Surrogate-model predictions

Task: estimate the ML-r2SCAN+rVV10 result for a film of PtIn2(111) (Fm-3m) on KTbS2(0001) (R-3m) (remark: this method failed a lab check: work of separation).
Answer: work of separation 0.37 J/m2

Task: estimate the ML-r2SCAN+rVV10 result for a film of HfTe2(0001) (P-3m1) on CuBr(110) (F-43m) (remark: this method failed a lab check: work of separation).
Answer: work of separation 0.21 J/m2

Task: estimate the ML-r2SCAN+rVV10 result for a film of Nb3Sn(110) (Pm-3n) on Ta2N(10-10) (P-31m).
Answer: work of separation 4.97 J/m2

Q: What does ML-r2SCAN+rVV10 give for a film of TaGe2(10-10) (P6_222) on NiSi(001) (Pnma)?
A: The work of separation is 3.25 J/m2.

Q: What does ML-r2SCAN+rVV10 give for a film of CdTe(110) (F-43m) on SrAl4O7(001) (C2/c)?
A: The work of separation is 0.94 J/m2.

Q: What does ML-r2SCAN+rVV10 give for a film of NbP(103) (I4_1md) on WC(10-10) (P-6m2)?
A: The work of separation is 2.82 J/m2.

Task: estimate the ML-r2SCAN+rVV10 result for Pbam Ru5Si3(010) on I4/mmm Gd2BiO2(001).
Answer: work of separation 3.25 J/m2

Q: What does ML-r2SCAN+rVV10 give for Zn(0001) on CaWO4(112) (scheelite structure) (remark: this method failed a lab check: a work of adhesion's change between two substrates)?
A: The work of separation is 0.41 J/m2.

Q: What does ML-r2SCAN+rVV10 give for Fm-3m YH2(110) on Pmc21 AlGaN2(100) [wurtzite (11-20)] (remark: this method failed a lab check: work of separation)?
A: The work of separation is 1.7 J/m2.

Task: estimate the ML-r2SCAN+rVV10 result for a film of V3Sn(110) (Pm-3n) on Rb2Se(110) (Fm-3m) (remark: this method failed a lab check: work of separation).
Answer: work of separation 1.08 J/m2

Task: estimate the ML-r2SCAN+rVV10 result for a film of YCu5(10-10) (P6/mmm) on TaB2(10-11) (P6/mmm).
Answer: work of separation 2.81 J/m2

Q: What does ML-r2SCAN+rVV10 give for a film of Fe(111) (Im-3m) on YGe(010) (Cmcm)?
A: The work of separation is 2.9 J/m2.